Surrogate-model predictions

crystal	space group	case	theory	remark	result
zinc-blende CdTe	F-43m	W on Cd's site next to interstitial K	surrogate hybrid DFT (HSE06)	shallow levels aren't counted	(2+/3+) triple donor level above the valence band 0.33 eV
wurtzite aluminium nitride	P63mc, no. 186	Re_{Al}–Li_{i} center	surrogate hybrid DFT (HSE06)	shallow levels aren't counted	(0/+) donor level above the valence band 3.77 eV